{"compound": "GaAs0.625Sb0.375/MgS0.625Te0.375 on In0.1875Al0.8125As(001)", "method": "ML-HSE06 + spin-orbit coupling", "remark": "this method failed a lab check", "valence band discontinuity ΔE_v (positive if higher in GaAs0.625Sb0.375) [eV]": 1.3}
{"compound": "interface of Si0.90625Ge0.09375 with Al0.5Ga0.5As on Si(001)", "method": "ML-HSE06 + spin-orbit coupling", "remark": "this method failed a lab check", "valence band discontinuity ΔE_v (positive if higher in Si0.90625Ge0.09375) [eV]": -0.2}
{"compound": "In0.5Al0.5P/In0.25Al0.75As on GaAs0.75P0.25(001)", "method": "ML-HSE06 + spin-orbit coupling", "remark": "this method failed a lab check", "valence band discontinuity ΔE_v (positive if higher in In0.5Al0.5P) [eV]": -0.5}
{"compound": "In0.75Ga0.25As0.6875P0.3125/In0.25Ga0.75As0.5Sb0.5 on InP(001)", "method": "ML-HSE06 + spin-orbit coupling", "remark": "this method failed a lab check", "valence band discontinuity ΔE_v (positive if higher in In0.75Ga0.25As0.6875P0.3125) [eV]": -0.6}
{"compound": "interface of AlAs0.875P0.125 with ZnSe on In0.25Ga0.75As(001)", "method": "ML-HSE06 + spin-orbit coupling", "remark": "this method failed a lab check", "valence band discontinuity ΔE_v (positive if higher in AlAs0.875P0.125) [eV]": 0.4}
{"compound": "interface of In0.5Ga0.5As0.1875Sb0.8125 with AlSb on InP0.4375Sb0.5625(001)", "method": "ML-HSE06 + spin-orbit coupling", "remark": "this method failed a lab check", "valence band discontinuity ΔE_v (positive if higher in In0.5Ga0.5As0.1875Sb0.8125) [eV]": 0.4}
{"compound": "interface of Al0.9375Ga0.0625Sb with InAs0.875Sb0.125 on GaSb(001)", "method": "ML-HSE06 + spin-orbit coupling", "remark": "this method failed a lab check", "valence band discontinuity ΔE_v (positive if higher in Al0.9375Ga0.0625Sb) [eV]": 0.1}
{"compound": "interface of Cd0.125Mg0.875S0.9375Se0.0625 with GaP on GaAs(001)", "method": "ML-HSE06 + spin-orbit coupling", "remark": "this method failed a lab check", "valence band discontinuity ΔE_v (positive if higher in Cd0.125Mg0.875S0.9375Se0.0625) [eV]": -1.9}